Machine-learning estimates, not calculations

Calculations on an orthorhombic Pt₂Ge₃ (100)/TaN (10-10) [P-62m] junction with estimated r2SCAN+rVV10 yield an interface separation energy of 3.2 J/m^2.

With estimated r2SCAN+rVV10, we obtain for a tetragonal Cu₂CdSiTe₄ (001)/rhombohedral Al₄C₃ (0001) junction an interface separation energy of 0.7 J/m^2.

Calculations on a monoclinic NbAs₂ (001)/cubic ZrIr₃ (110) junction with estimated r2SCAN+rVV10 yield an interface separation energy of 4.36 J/m^2.

With estimated r2SCAN+rVV10, we obtain for P21212 Pd7Se4(100) on P6/mmm ScB2(11-20) an interface separation energy of 3.74 J/m^2.

Calculations on an antiperovskite Ti₃AlN (100)/cubic RbF (100) junction with estimated r2SCAN+rVV10 (remark: this method failed a lab check: work of separation) yield an interface separation energy of 0.67 J/m^2.

With estimated r2SCAN+rVV10, we obtain for a cubic DyH₂ (111)/cubic YH₂ (111) junction an interface separation energy of 1.82 J/m^2.

With estimated r2SCAN+rVV10, we obtain for a cubic La (100)/monoclinic NdSe₂ (100) junction (remark: this method failed a lab check: work of separation) an interface separation energy of 1.82 J/m^2.

Calculations on a cubic YMg (111)/hexagonal Sc₂O₂S (0001) junction with estimated r2SCAN+rVV10 (remark: this method failed a lab check: work of separation) yield an interface separation energy of 1.2 J/m^2.

With estimated r2SCAN+rVV10, we obtain for a fluorite-type NiSi₂ (110)/orthorhombic YSi (010) junction an interface separation energy of 2.13 J/m^2.

Calculations on a cubic SrPd₂ (111)/cubic Sc₃InN (111) junction with estimated r2SCAN+rVV10 yield an interface separation energy of 2.27 J/m^2.

Calculations on an orthorhombic HfSi (001)/tetragonal TiAlN₂ (001) [rock salt (100)] junction with estimated r2SCAN+rVV10 yield an interface separation energy of 1.94 J/m^2.

With estimated r2SCAN+rVV10, we obtain for P-6m2 NbN(10-10) on Pnma SrZnO2(001) (remark: this method failed a lab check: work of separation) an interface separation energy of 1.53 J/m^2.

Calculations on a tetragonal MnGa (001)/cubic SrTiO₃ (100) junction with estimated r2SCAN+rVV10 (remark: this method failed a lab check: work of separation) yield an interface separation energy of 2.52 J/m^2.

Calculations on a hexagonal LaGa₂ (0001)/orthorhombic LaGaO₃ (110) junction with estimated r2SCAN+rVV10 (remark: this method failed a lab check: work of separation) yield an interface separation energy of 2.05 J/m^2.

Calculations on Im-3m Li(110) on P-4m2 Si3Ge(112) [diamond structure (110)] with estimated r2SCAN+rVV10 (remark: this method failed a lab check: work of separation) yield an interface separation energy of 2.39 J/m^2.

Calculations on a cubic BaO (100)/tetragonal ZnGa₂Te₄ (100) junction with estimated r2SCAN+rVV10 yield an interface separation energy of 0.32 J/m^2.